amorphous 24.2La2O3–38.5SrO–23.6SiO2–13.7GeO2 (mol%) by ML-r2SCAN+rVV10 (remark: a learned potential made the glass) → formation energy -3.27 eV/atom
PbHf0.5Ti0.5O3/K0.5Ag0.5TaO3 on LaYO3(001) by an ML model of a dielectric-dependent hybrid+SOC (remark: this method failed a lab check) → hole barrier from the first layer into the second 0.49 eV
hexagonal MoS2(0001)/monoclinic Ba2TiO4(10-1) interface by ML-r2SCAN+rVV10 with HSE06 band edges → valence offset (film less substrate) 0.87 eV
rhombohedral CaBi2Te4 (R-3m) by ML-r2SCAN and r2SCAN+rVV10 → static permittivity 35.7
Sr2In2CoNi5Rh2 (Cm) by ML-DFT-r2SCAN → mean linear thermal expansion at 300 K 12.4 ppm/K
hexagonal Sb6GaFe2 (P-62m) by ML-r2SCAN+rVV10 → estimated band gap 0.00 eV
tetragonal InAgSe2 (I-42d) by ML-DFT-r2SCAN → mean lattice thermal conductivity with one isotope of each element at 300 K by the Boltzmann equation in r2SCAN 0.76 W/(m K)
amorphous Ge29Se17Te34S20 by ML-r2SCAN with HSE06's shift (remark: a learned potential made the glass; this method failed a lab check) → estimated Tauc gap 0.95 eV
amorphous Si7Te59Se34 by ML-r2SCAN+rVV10 (remark: a learned potential made the glass) → density 5.05 g/cm³
cubic Gd3GaPd (Pm-3m), (111) surface plane by ML-DFT-r2SCAN → work function 3.33 eV
Al-terminated Ti2AlN(0001) (211 MAX structure) covered by Ga(010) by ML-r2SCAN+rVV10 (remark: this method failed a lab check) → work of separation 2.10 J/m²
BeSiN2 (Pna21), (210) surface by ML-r2SCAN+rVV10 → surface energy 2.93 J/m²
orthorhombic Mg2CdO3 (Immm), neutral O vacancy defect, oxygen chemical potential at its upper limit by ML-DFT-r2SCAN → defect formation energy 4.53 eV
orthorhombic Ca2Mg16Si8Ge (Cmc21), (110) surface plane, from the bulk band edges by ML-DFT-r2SCAN → ionization potential 3.50 eV
KNbO3–Ba0.5Sr0.5TiO3 heterointerface on LaScO3(001) by an ML model of a dielectric-dependent hybrid+SOC (remark: this method failed a lab check) → hole barrier from the first layer into the second -0.09 eV
trigonal Pb2(BS3)Br (P321) by ML-DFT-r2SCAN → shear modulus 9.6 GPa